We used a machine-learned model to estimate what the named method would give for every value below; these are not calculations or measurements. Some random noise has been added.

The short answer is that the estimated DFT-r2SCAN segregation energy (negative when the best interface site is more stable than a site inside the semiconductor) for a single molybdenum interstitial at an interface site in the Ti2Cu3 (relaxed from COD 1525232)/Si(110) stack (remark: an idealized interface) is -2.3 eV.
The estimated DFT-r2SCAN value of the interface segregation energy (referenced to the dopant inside the semiconductor, negative if the best interface site attracts it) for an extra sulfur atom between lattice sites where PtSi (MnP type) meets Ge(110) (remark: an idealized interface) is -0.99 eV.
For a system consisting of the NiGe/Si(111) heterointerface hosting one iron atom in an interstitial position (remark: an idealized interface), the estimated DFT-r2SCAN best-site segregation energy (interface minus semiconductor interior) is -1.9 eV.
For the ZrSi (FeB type)/Si(110) interface with an extra platinum atom between lattice sites (remark: an idealized interface), estimated DFT-r2SCAN gives the dopant segregation energy as -2.9 eV.
